Surrogate-model predictions

formula; symmetry; system; method; remark; result
4H-silicon carbide; P63mc; F(C)-Pt(Si) pair; surrogate DFT-HSE06; shallow levels aren't counted; (1-/0) thermodynamic transition level below the conduction band edge 0.84 eV
wurtzite AlN; P63mc; Be on Al's site next to interstitial Fe; surrogate DFT-HSE06; shallow levels aren't counted; (1-/0) thermodynamic transition level below the conduction band edge 1.32 eV
monoclinic zirconia; P21/c; In(Zr)-Ta(Zr) pair; ML-predicted DFT-HSE06; shallow levels aren't counted; (1+/2+) thermodynamic transition level below the conduction band edge 4.93 eV
HfO2; Pca21; Lu on Hf's site next to Sc on Hf's site; surrogate DFT-HSE06; shallow levels aren't counted; (0/1+) thermodynamic transition level below the conduction band edge 5.55 eV
anatase (titanium dioxide); -; As(Ti)-v(Ti) pair; ML-estimated DFT-HSE06; shallow levels aren't counted; (1+/2+) thermodynamic transition level below the conduction band edge 2.88 eV
2H-molybdenum disulfide; -; Cl(S)-Li(Mo) pair; ML-DFT-HSE06; shallow levels aren't counted; (1-/0) thermodynamic transition level below the conduction band edge 1.11 eV
hexagonal La2O3; P-3m1; C on La's site next to Ga on O's site; ML-predicted DFT-HSE06; shallow levels aren't counted; (2-/0) thermodynamic transition level below the conduction band edge 1.43 eV
beta-silicon nitride; -; Sn(Si)-Cr(i) pair; estimated DFT-HSE06; shallow levels aren't counted; (1-/0) thermodynamic transition level below the conduction band edge 2.23 eV